Estimates, from a fitted model

# ML-estimated thermal conductivity [W m⁻¹ K⁻¹]; ML-estimated Debye temperature [K]; ML-estimated shear modulus G [gigapascals]
PdPtSb = 11.3 200 32
Rb₅V₃S₃O₁₂F₈ = 1.12 260 14
Eu3NbO7 = 1.49 390 69
CeOPS₂ = 1.46 280 26
CdCl₈INa₇ = 0.91 230 11
SrZn₃O₄ (P-62c, No. 190) = 3.49 390 44
Al₄C₄Sn = 10.2 620 90
Zr2Dy2S7 = 1.06 320 41
Ir₀.₁Co₀.₉O₂ (P4₂/mnm, No. 136) = 14.5 500 64
RbCo2Te2 = 1.96 170 15
CsNa₅Te₃ = 1.21 180 9
AsGeMgP = 9.7 330 30
Ca₀.₉Sr₀.₁GaSb (P6₃/mmc, No. 194) = 1.54 250 26
Sr₃Zn₆Ag₃Sb₇ = 1.25 220 23
Sr₆CeGe₂₈Pd₂Rh₈ = 8.6 280 40
SnCe₂MnS₅ = 0.96 260 31
Ca₄OBr₆ = 1.03 210 14
MgSnAs2 = 5.6 270 24
Sc₁.₅₈Yb₀.₄₂Si₂O₇ = 5.3 620 73
Na₄Sr₃Au₄ = 36.3 160 12
Ge3Rh = 10.1 350 57
La5Ce3B10Se6O21 = 2.54 340 34
Ba4NaNb3O12 = 1.56 410 65
K₃VSe₄ = 0.87 160 6.7